Estimates for ideal, clean interfaces

| compound | theory | remark | work of separation [J/m²] |
|---|---|---|---|
| BaO-terminated BaZrO3(001) covered by Au(001) | ML-r2SCAN+rVV10 | this method failed a lab check: a work of adhesion's change between two substrates | 0.85 |
| Fm-3m CaO(100) on Pnma Sr3SiO(010) | ML-r2SCAN+rVV10 | - | 0.56 |
| α-MoB(001)/rhombohedral Y2C(0001) | ML-r2SCAN+rVV10 | - | 3.43 |
| zircon-type NbBO4(110)/pyrite-type RuTe2(111) | ML-r2SCAN+rVV10 | - | 0.27 |